Values estimated by a neural network for real and hypothetical materials

Cu2CoSiSe3S [Cm] was studied in ML-r2SCAN, where its electron polaron mass equals 1.34 m_e.
Within ML-r2SCAN, FeNiGaMo [Pmmm] is found to have an interband part of Im ε(ω) at a photon energy of 0.5 eV of 58.